Surrogate-model predictions

| crystal | case | method | remark | ε(-1/-2) − E_V [eV] |
|---|---|---|---|---|
| Hf0.5Zr0.5O2 in hafnia's polar orthorhombic form, with Hf and Zr in alternate (001) planes | Cu on Hf's site next to La on Hf's site | surrogate HSE06 | shallow levels aren't counted | 1.4 |